Approximate values from a learned model for possibly hypothetical materials (not simulated directly):

AlSbB2O6 in C2/c, no. 15
functional: ML-DFT (r2SCAN)
shear modulus: 71 GPa

zirconium digermanide (010)/tellurium dioxide (100) interface
functional: ML-r2SCAN+rVV10 with HSE06 band edges
remark: this method failed a lab check
electron barrier: 1.54 eV

LiAuO2 in R-3m, no. 166, (10-14) surface plane
functional: ML-DFT (r2SCAN)
ionization potential: 6.01 eV

MnN2Br2 in C2/m, no. 12
functional: ML-DFT (r2SCAN)
mean linear thermal expansion at 300 K: 26.2 ppm/K

MoZn4 in I4/m
functional: ML-DFT (r2SCAN)
shear modulus: 65 GPa

potassium(110)/rutile-structured zinc fluoride (110)
functional: ML-r2SCAN+rVV10
remark: this method failed a lab check
work of separation: 0.97 J/m²

RaTiN2 in P4/nmm, no. 129
functional: ML-hybrid DFT (HSE06)
predicted band gap: 1.61 eV

MoO3 in P41212
functional: ML-DFT (r2SCAN)
electronic permittivity by r2SCAN: 5.35

BaCaCdSbAs in P-1, no. 2
functional: ML-r2SCAN+rVV10
hole mass: 0.45 m_e

Sr3PtGa2 in Pnma, no. 62, (101) surface plane
functional: ML-DFT (r2SCAN)
work function: 2.40 eV

Mg in I4/mmm, no. 139, dilute Al impurity
functional: ML-DFT (r2SCAN)
heat of solution from its element: 0.00 eV

amorphous Si33H37N30 at 2.098 g/cm³
functional: ML-r2SCAN+rVV10
remark: a learned potential made the glass
Young's modulus: 81 GPa

BaSc2(TeO3)4 in P-1, no. 2, vacancy-mediated Ba self-diffusion, ion charge: 2, path: the easiest
functional: ML-r2SCAN on a learned potential's paths
migration barrier: 1.14 eV

HfZrF in P-3m1, no. 164
functional: ML-DFT (r2SCAN)
bulk modulus: 84 GPa

amorphous Hf74Si17Al9 oxide
functional: ML-r2SCAN+rVV10
remark: a learned potential made the glass
formation energy: -3.54 eV/atom

LaNi2Sn in Pm-3m, (111) surface
functional: ML-DFT (r2SCAN)
adsorption energy of S by r2SCAN: -2.89 eV

Ba6Sr4Zn15Si20 in P1, no. 1, (010) surface plane
functional: ML-DFT (r2SCAN)
surface energy: 0.84 J/m2

β-Ga1.75In0.25O3/β-Al0.75In0.5Ga0.75O3 interface, (001) orientation, at the in-plane lattice constant of β-Al0.75In0.25GaO3
functional: an ML model of a dielectric-dependent hybrid+SOC
remark: this method failed a lab check
hole barrier from the first layer into the second: -0.10 eV

Li2NpO4 in Pnma, neutral Np vacancy, Np-rich
functional: ML-DFT (r2SCAN)
formation energy: 13.36 eV

amorphous Nb55Ta45 oxide
functional: ML-DFT (r2SCAN)
remark: a learned potential made the glass
static dielectric constant: 21.8

Zn4Zr3HfN8 in P3m1
functional: ML-DFT (r2SCAN)
electronic permittivity by r2SCAN: 7.91

Li2HgSiSeS3 in P1, no. 1
functional: ML-hybrid DFT (HSE06)
predicted band gap: 3.13 eV

neodymium antimonide (100)/lanthanum oxyfluoride (001)
functional: ML-r2SCAN+rVV10
remark: this method failed a lab check
work of separation: 1.04 J/m²

Mg2Al6Si3SnN8 in P-3m1, no. 164
functional: ML-r2SCAN, quasi-harmonic to first order
mean linear thermal expansion at 300 K by r2SCAN: 6.3 10⁻⁶/K